Estimates from a network trained on simulations for possibly hypothetical materials (not first-principles results):

ML-r2SCAN predicts that Ca2IrAs [Amm2] has an intraband plasma frequency of 2.54 eV.
ML-r2SCAN+rVV10 gives Nb3SbS6 [R-3m] an intraband plasma frequency of 2.41 eV.